Surrogate-model predictions

Task: estimate the ML-predicted r2SCAN+rVV10 result for a film of cubic ZrMo₂(111) on B2 ErMg(111).
Answer: work of separation 4.07 J/m²

Task: estimate the ML-predicted r2SCAN+rVV10 result for Ru(0001)/scheelite-structured LiYF₄(112) (remark: this method failed a lab check: a work of adhesion's change between two substrates).
Answer: work of separation 0.63 J/m²